Estimates for ideal, clean interfaces

| Formula | Theory | Remark | Work of separation [J m-2] |
|---|---|---|---|
| CuGaO2(11-20)/Rb2PbCl6(110) interface | estimated r2SCAN+rVV10 | - | 0.66 |
| Sr2ZnN2(001)/RbBr(100) interface | estimated r2SCAN+rVV10 | - | 0.31 |
| P43212 Y2Ge2O7(001) on Fm-3m NaBr(100) | estimated r2SCAN+rVV10 | - | 0.5 |
| Zr9S2(001)/CsHgF3(100) interface | estimated r2SCAN+rVV10 | this method failed a lab check: work of separation | 5.47 |
| Tc(10-11)/hexagonal Co(10-10) interface | estimated r2SCAN+rVV10 | - | 4.99 |
| TaB2(0001)/AcH2(110) interface | estimated r2SCAN+rVV10 | - | 1.92 |
| Pm-3m ZrRu(110) on Pnnm In4Te3(010) | estimated r2SCAN+rVV10 | this method failed a lab check: work of separation | 1.24 |
| Ta4AlC3(0001)/Pd7Se2(001) interface | estimated r2SCAN+rVV10 | - | 4.13 |
| Cu(111)/ScGe(001) interface | estimated r2SCAN+rVV10 | - | 2.36 |
| VB(111)/Pd(110) interface | estimated r2SCAN+rVV10 | - | 4.2 |
| SmRh(100)/NiAl(111) interface | estimated r2SCAN+rVV10 | - | 4.4 |
| I4/mcm Ni2B(101) on Fm-3m YPo(100) | estimated r2SCAN+rVV10 | - | 2.37 |